Learned estimates of DFT results for possibly hypothetical materials:

We ran ML-HSE06 + spin-orbit coupling on InAs0.3125P0.6875/GaAs0.0625Sb0.9375 on AlAs0.25Sb0.75(001) (remark: this method failed a lab check) and found that its valence band discontinuity ΔE_v (positive if higher in InAs0.3125P0.6875) is -0.79 eV.
When GeAs2S4 (C2/m, monoclinic) is calculated with ML-r2SCAN+rVV10, the estimated bandgap energy is 0.68 eV.